| formula | space group | system | functional | E_f [eV] |
|---|---|---|---|---|
| CaIr4Si2 | P42/mnm | neutral Ca vacancy, Ca-rich | ML-r²SCAN | 3.9 |